## K4BaI6 (R-3c)
ML-r2SCAN meta-GGA results
shear modulus: 5.8 GPa

## Rb3AlZnCu5Sn4 (C2/m)
ML-r2SCAN meta-GGA results
predicted band gap: 0.00 eV

## MnSe₅Zn₄ (R3m)
ML-r2SCAN meta-GGA results
mean electron effective mass: 0.170 m_e

## Al3Si12Ni9Pd10 (R3)
ML-r2SCAN meta-GGA results
shear modulus: 62 GPa